Output of a DFT surrogate for possibly hypothetical materials (not simulated directly).

ML-r2SCAN meta-GGA run on (10-10) Sc3Zr3FeTe2 surface (space group P-62m) finished: surface formation energy = 0.9 J m⁻²
ML-r2SCAN meta-GGA run on (001) K3PSe2S2 surface (space group Pnma) finished: surface formation energy = 0.2 J m⁻²
ML-r²SCAN+rVV10 run on (0001) LiRhS2 surface (space group R-3m) finished: surface formation energy = 0.7 J m⁻²
ML-r2SCAN meta-GGA run on (11-20) Cr3IrGaGe3 surface (space group R3) finished: surface formation energy = 1.3 J m⁻²
ML-r2SCAN meta-GGA run on (001) Ti4Rh5Al surface (space group P4/mmm) finished: surface formation energy = 2.1 J m⁻²
ML-r²SCAN+rVV10 run on (010) Li2CN2 surface (space group Pnnm) finished: surface formation energy = 0.5 J m⁻²
ML-r2SCAN meta-GGA run on CuZnRhO4 (space group Imma), (101) surface finished: surface formation energy = 1.4 J m⁻²
ML-r2SCAN meta-GGA run on (0001) ZrTa2SnC2 surface (space group R3m) finished: surface formation energy = 1.4 J m⁻²
ML-r2SCAN meta-GGA run on (001) TlAg2VS4 surface (space group I-42m) finished: surface formation energy = 0.2 J m⁻²
ML-r2SCAN meta-GGA run on (110) LaAl3 surface (space group Pm-3m) finished: surface formation energy = 0.9 J m⁻²
ML-r2SCAN meta-GGA run on Rb6Hf3Mg6B2O18 (space group Fd-3m), (311) surface finished: surface formation energy = 1.0 J m⁻²
ML-r2SCAN meta-GGA run on CoAs (space group Pnma), (001) surface finished: surface formation energy = 1.2 J m⁻²